These calculated values have been blurred a little, so none is exact.

For Sn on Ga's site next to interstitial H in wurtzite GaN (P63mc), we find the approximate DFT-HSE06 metastable (+1/0) level's depth below the conduction band minimum to be 1.99 eV.
Within approximate DFT-r2SCAN, the pairing energy (positive = bound) for (Y_Al–Zn_Al)⁺¹ formed from Y_Al⁰ + Zn_Al⁺¹ for Y on Al's site next to Zn on Al's site in wurtzite AlN (P63mc) comes to 0.8 eV.
Result for F (interstitial) at the boundary between the Si0.5Ge0.5 layer and the underlying Ge(001) (1.55×10¹⁴/cm²) (remark: the alloy is an ordered stand-in), approximate DFT-r2SCAN level, ΔE_seg (Si0.5Ge0.5 bulk → interface): about -0.15 eV.
The entry for the Hf_Si–Al_Si pair in beta-silicon nitride records the approximate PBE0 pairing energy (positive = bound) for (Al_Si–Hf_Si)⁰ formed from Al_Si⁰ + Hf_Si⁰ as 0.09 eV.
